## Al1 Pt1 Sn2 Ti2 (space group #6)
ML-r2SCAN+SOC results
r2SCAN gap with the coupling: 0.3 eV

## Ca2 Mg1 Sb2 (space group #36)
ML-r2SCAN+SOC results
r2SCAN gap with the coupling: 0.8 eV

## Ba3 O9 Pb2 Th1 (space group #164)
ML-r2SCAN+SOC results
r2SCAN gap with the coupling: 1.1 eV

## Bi2 O5 Zr1 (space group #15)
ML-r2SCAN+SOC results
r2SCAN gap with the coupling: 2.5 eV

## BaAl2B28 (space group P1)
ML-r2SCAN+SOC results
r2SCAN gap with the coupling: 0.9 eV

## Cs1 O3 Sb1 (space group #148)
ML-r2SCAN+SOC results
r2SCAN gap with the coupling: 3.5 eV

## Ag2 Nb1 O6 P1 (space group #12)
ML-r2SCAN+SOC results
r2SCAN gap with the coupling: 2.4 eV

## (V2H5)4(P4O12) (space group P-1)
ML-r2SCAN+SOC results
r2SCAN gap with the coupling: 0.9 eV

## BaAlAsO5 (space group P3121)
ML-r2SCAN+SOC results
r2SCAN gap with the coupling: 4.3 eV

## C21H16FIO (space group #2)
ML-r2SCAN+SOC results
r2SCAN gap with the coupling: 2.8 eV

## F4 O1 S7 Ta4 (space group #5)
ML-r2SCAN+SOC results
r2SCAN gap with the coupling: 1.6 eV

## Hf2 Lu1 N5 Zr1 (space group #8)
ML-r2SCAN+SOC results
r2SCAN gap with the coupling: 1.0 eV

## Na2Cd3F8 (space group C2/m)
ML-r2SCAN+SOC results
r2SCAN gap with the coupling: 4.2 eV

## Ba3 La1 P1 S15 Y6 (space group #62)
ML-r2SCAN+SOC results
r2SCAN gap with the coupling: 1.9 eV

## K3TeCl7 (space group P3m1)
ML-r2SCAN+SOC results
r2SCAN gap with the coupling: 2.8 eV

## C5H5CuCl6O (space group #14)
ML-r2SCAN+SOC results
r2SCAN gap with the coupling: 1.3 eV